{"compound": "LaAlO₃ (lanthanum aluminium oxide)", "space_group": "R3̄c, #167", "system": "Al-on-La antisite defect (Al_La), in the growth that favours it most", "method": "ML-r2SCAN with HSE06 band edges", "remark": "further charges may be stable", "formation energy at the VBM for charge state -1 [eV]": 8.10}
{"compound": "cubic aluminium nitride", "space_group": "F4̄3m, #216", "system": "C-for-N substitution (C_N), in the growth that favours it most", "method": "ML-r2SCAN with HSE06 band edges", "remark": "further charges may be stable", "formation energy at the VBM for charge state -1 [eV]": 4.26}